formula & symmetry & method & minimum unscreened plasma energy over polarizations [eV] \\
\hline
AgIn$_5$Mn$_2$Rh$_2$Zr$_8$ & Pm, monoclinic & ML-DFT-r2SCAN & 1.23 \\
CuTiY & Cmcm, orthorhombic & ML-DFT-r2SCAN & 2.22 \\
Al$_{11}$CaRh & C2/m, monoclinic & ML-DFT-r2SCAN & 4.70 \\
Al$_2$CoPd & C2/m, monoclinic & ML-DFT-r2SCAN & 4.27 \\
NiPd$_2$Zr$_6$ & P$\bar{6}$2m, hexagonal & ML-DFT-r2SCAN & 2.34 \\
Ga$_6$GeMg & P4/mmm, tetragonal & ML-DFT-r2SCAN & 8.87 \\
LiTbCu2Ge2 & P-3m1 & ML-DFT-r2SCAN & 4.28 \\
Ca$_5$Po$_3$ & R$\bar{3}$m, rhombohedral & ML-r²SCAN+rVV10 & 0.88 \\
CuGaTiZn & P4/nmm, tetragonal & ML-DFT-r2SCAN & 3.66 \\
Pt8Ga2Al & C2/m & ML-DFT-r2SCAN & 3.41 \\
Au$_2$GaY & P6$_3$/mmc, hexagonal & ML-DFT-r2SCAN & 3.90 \\
Ga$_5$Lu$_2$Mg$_5$Sc$_3$Si$_5$ & Amm2, orthorhombic & ML-DFT-r2SCAN & 2.28 \\